Learned estimates of DFT results for real and hypothetical materials:

[ML-HSE06 + spin-orbit coupling] junction between In0.25Al0.125Ga0.625N and ZnO, strained to ZnO (0001) (remark: this method failed a lab check): valence band step from the second layer to the first layer = 0.07 eV
[ML-HSE06] amorphous As78Si22 (remark: a learned potential made the glass): estimated E_gap (excl. tail states) = 1.89 eV